Rough figures, taken from calculations and perturbed at random

approximate r2SCAN predicts that migration of interstitial He in InP (F-43m) (zinc-blende, charge 0) has a migration barrier (in all three dimensions) of 0.54 eV.